ML estimates (not calculations):

Calculations on rhombohedral HfPRhScZn2 (R-3m) with ML-r2SCAN yield a plasma frequency of 3.92 eV. Calculations on NiTh4N3 (Cmcm) with ML-r2SCAN yield a plasma frequency of 3.89 eV.